Estimates for ideal, clean interfaces

At the ML-estimated r2SCAN+rVV10 level, Fm-3m VN(100) on Pnnm CuSe2(101) shows a work of separation of 1.22 J/m².

At the ML-estimated r2SCAN+rVV10 level, trigonal SrZn$_{2}$As$_{2}$(10-11) on a trigonal Nd$_{2}$O$_{2}$Se(01-11) substrate shows a work of separation of 0.83 J/m².

According to ML-estimated r2SCAN+rVV10, tetragonal Mn$_{3}$Ga(001) on an α-B$_{6}$O(01-12) substrate (remark: this method failed a lab check: work of separation) has a work of separation of 3.51 J/m².

At the ML-estimated r2SCAN+rVV10 level, Pnma Ca2SiO4(100) on P-3m1 MgAl2C2(10-11) shows a work of separation of 1.52 J/m².

At the ML-estimated r2SCAN+rVV10 level, cubic Nb$_{3}$Sn(110) on a hexagonal LiO(11-20) substrate (remark: this method failed a lab check: work of separation) shows a work of separation of 6.82 J/m².

At the ML-estimated r2SCAN+rVV10 level, hexagonal Mg(0001) on a cubic HfW$_{2}$(100) substrate shows a work of separation of 3.01 J/m².

At the ML-estimated r2SCAN+rVV10 level, β′-TaRu(101) on a zircon-type TbVO$_{4}$(100) substrate (remark: this method failed a lab check: work of separation) shows a work of separation of 2.04 J/m².

At the ML-estimated r2SCAN+rVV10 level, wurtzite-stannite Cu$_{2}$MgSiSe$_{4}$(010) on a trigonal MgI$_{2}$(01-11) substrate shows a work of separation of 0.27 J/m².

At the ML-estimated r2SCAN+rVV10 level, monoclinic Nb$_{2}$O$_{5}$(100) on a tetragonal Sr$_{4}$P$_{2}$O(101) substrate shows a work of separation of 1.49 J/m².

At the ML-estimated r2SCAN+rVV10 level, the RuB$_{2}$(110) (ruthenium diboride structure)/Rh(001) interface (remark: this method has passed no lab check, and failed one on pairs that react) shows a work of separation of 4.97 J/m².

According to ML-estimated r2SCAN+rVV10, cubic LaSb(100) on a hexagonal Zr(0001) substrate has a work of separation of 1.98 J/m².

According to ML-estimated r2SCAN+rVV10, C2/m Ni3Sn4(001) on Fm-3m LaS(100) has a work of separation of 1.66 J/m².